Machine-learning estimates for known or invented materials (not simulated directly):

Crystal	Theory	Remark	Young's modulus [GPa]
melt-quenched amorphous SiTeSe (atomic ratio Si:Te:Se = 11:74:15)	ML-r²SCAN+rVV10	a learned potential made the glass	17.2
melt-quenched amorphous Ti₂₆.₃Zr₇O₆₆.₇	ML-r²SCAN+rVV10	a learned potential made the glass	128